# ML estimates (not first-principles results)

ML-HSE06+SOC gives Si0.59375Ge0.28125Sn0.125/Si0.28125Ge0.65625Sn0.0625 on Ge(110) (remark: this method failed a lab check) a conduction band discontinuity ΔEc (positive if higher in the second layer) of 0.16 eV.

ML-r²SCAN predicts that a (201) slab of Gd5RuSn2 (Pbam, No. 55) has a surface energy per unit area of 0.97 J m⁻².